ML-DFT (r2SCAN) predicts that the (001) surface of Ba2TaO5 (P-1) (from the bulk band edges) has an ionization potential of 3.8 eV.
ML-hybrid DFT (HSE06) predicts that the (010) surface of AgSe2O6 (Cmcm) (from the bulk band edges) has an ionization potential of 8.6 eV.
ML-hybrid DFT (HSE06) predicts that the (201) face of TeSe2O6 (Pa-3) (from the bulk band edges) has an ionization potential of 7.0 eV.
ML-hybrid DFT (HSE06) predicts that the (11-24) face of ScInTeO6 (P-31c) (from the bulk band edges) has an ionization potential of 8.5 eV.
ML-DFT (r2SCAN) predicts that the (10-1) face of calcium magnesium mercury oxide CaMg7Hg8O16 (C2/m) (from the bulk band edges) has an ionization potential of 5.7 eV.
ML-DFT (r2SCAN) gives the (01-12) face of yttrium rhodium fluoride YRhF6 (R-3) (from the bulk band edges) an ionization potential of 7.3 eV.
ML-DFT (r2SCAN) predicts that the (110) surface of Ac5Si3N9 (Cmce) (from the bulk band edges) has an ionization potential of 2.7 eV.
ML-hybrid DFT (HSE06) predicts that the (110) face of Ca4AsNSe (I4mm) (from the bulk band edges) has an ionization potential of 2.5 eV.